Estimated by a model fitted to DFT

A complex of W at a site normally held by Ga and the Si-on-Ga substitution at nearest-neighbour separation in wurtzite GaN (P63mc) was studied in estimated HSE06 (remark: shallow levels aren't counted), where its transition level above valence band (+4/+3) equals 0.71 eV.